Output of a DFT surrogate for possibly hypothetical materials (not first-principles results)

We ran ML-r²SCAN on an isolated W solute atom in elemental terbium (P63/mmc) and found that its heat of solution from its element is 1.93 eV.

We ran ML-r2SCAN+rVV10 on RhTe2/1L-ZrSe2 and found that its unrelaxed work of separation is 0.30 J/m².

We ran ML-r²SCAN on Tl solute in Ag at 600 K and found that its free energy of segregation to grain boundaries is -0.24 eV.

We ran ML-r²SCAN on AlSnLi2 (R-3m) and found that its formation energy is -0.25 eV per atom.

We ran ML-r2SCAN+rVV10 on C8H14N4O6P2 (P-1) and found that its hole mass is 8.4 m_e.

When a Ga0.75In0.25P/Ge0.28125Si0.71875 heterostructure (substrate: Ge(001)) is calculated with ML-HSE06 with spin–orbit coupling (remark: this method failed a lab check), the hole barrier from the first layer into the second is -0.39 eV.

When BaHf0.5Sn0.5O3/NaNb0.5Sb0.5O3 on Ba0.5Pb0.5Hf0.75Sn0.25O3(001) is calculated with an ML model of a dielectric-dependent hybrid with spin–orbit coupling (remark: this method failed a lab check), the hole barrier from the first layer into the second is -0.33 eV.

When the Ge_Cd + Cd_Ge antisite pair in Zn2CdGe3As2P4 (Fdd2) (charge: 0) is calculated with ML-r²SCAN, the energy to exchange two nearby atoms is 0.88 eV.

When a film of tetragonal GeO2(110) on cubic NbO(100) is calculated with ML-r2SCAN+rVV10 (remark: this method failed a lab check), the work of separation is 3.06 J/m².

When F-43m AlP(111)B on Cmcm YGe(010), fit 3 is calculated with ML-r2SCAN+rVV10 (remark: this method failed a lab check), the work of separation is 2.17 J/m².

When the Ni(111)/MoB2(10−14) interface is calculated with ML-r2SCAN+rVV10 (remark: this method failed a lab check), the work of separation is 4.02 J/m².

We ran ML-r²SCAN on Bi3NbO7 (C2221) and found that its mean electron effective mass is 0.85 electron masses.

We ran ML-r2SCAN with HSE06's shift on non-crystalline zirconium hafnium aluminum oxide (Hf/(Zr+Hf+Al) = 0.09, Al/(Zr+Hf+Al) = 0.05) (remark: a learned potential made the glass; this method failed a lab check) and found that its predicted Tauc gap is 5.10 eV.

We ran ML-r2SCAN+rVV10 on Hg2MgO3 (Cmc21) (at 300 K) and found that its isotopically pure lattice thermal conductivity is 1.10 W/(m K).

We ran ML-r²SCAN on Al2MgLi2BaTe6 (C2/m) (at 300 K) and found that its isotopically pure lattice thermal conductivity is 0.69 W/(m K).

When Co6YP4 (C2/m) is calculated with ML-GGA-PBEsol, the resistivity at 300 K is 79 μΩ cm.

When the (20-1) surface of Ti4PC3N2 (C2/m) is calculated with ML-r²SCAN, the work function is 4.47 eV.

When amorphous SiO2/HfO2 with a dipole layer of Be oxide (3.6×10¹⁴ cations/cm²) is calculated with ML-r²SCAN (remark: a learned potential made the glass; this method failed a lab check; the HfO2 is largely crystalline), the threshold shift is 0.054 V.

When Fe2Sc2Br (P63/mmc) is calculated with ML-r²SCAN, the shear modulus is 35.9 GPa.

When the (11-22) face of SnPd (P63/mmc) is calculated with ML-RPBE, the adsorption energy of H by RPBE is 0.12 eV.

We ran an ML model of a dielectric-dependent hybrid with spin–orbit coupling on a LaSc0.25Ga0.75O3/Bi0.5La0.5GaO3 heterostructure (substrate: KTaO3(001)) (remark: this method failed a lab check) and found that its hole barrier from the first layer into the second is -0.71 eV.

We ran ML-HSE06 on non-crystalline Ga–Ge–S (18 at.% Ga, 27 at.% Ge and 55 at.% S) (remark: a learned potential made the glass) and found that its predicted gap without tail states is 2.61 eV.

We ran ML-r2SCAN+rVV10 on the (100) surface of CH3NH3C4H5O6 (P1) and found that its surface energy is 0.25 J/m².

We ran ML-HSE06 with spin–orbit coupling on a Ga0.375In0.625As/Al0.625In0.375As heterostructure (substrate: InP(110)) (remark: this method failed a lab check) and found that its electron barrier from the first layer into the second is 0.68 eV.

We ran ML-r²SCAN on Ho3SbO3 (C2/m) and found that its electronic permittivity is 8.1.

We ran ML-r2SCAN with HSE06 band edges on the Ge(110)–NiAs2 interface (remark: this method failed a lab check) and found that its electron barrier is 0.59 eV.

When CoNiMgF6 (P-31c) is calculated with ML-r2SCAN+U (remark: without LO-TO splitting), the highest zone-center phonon frequency is 529 cm⁻¹.

We ran ML-r2SCAN+rVV10 with HSE06 band edges on O on Se's site in CaAl2Se4 (I422) (in the growth that favours it most) (remark: further charges may be stable) and found that its formation energy with Fermi level in mid gap is 1.48 eV.

When cubic CaSe(100) on hexagonal MoTe2(0001), fit 2 is calculated with ML-r2SCAN+rVV10 with HSE06 band edges, the valence offset (film less substrate) is -0.04 eV.

We ran ML-r2SCAN+U+rVV10 and HSE06 on IrNiCl5 (C2/c) and found that its static dielectric constant is 5.20.

We ran ML-r2SCAN+rVV10 on the Sb(0001)/VN(110) interface (remark: this method failed a lab check) and found that its work of separation is 1.16 J/m².

We ran ML-r2SCAN+rVV10 on a film of cubic MgAg(100) on 4H SiC(11-20) (remark: this method failed a lab check) and found that its work of separation is 2.10 J/m².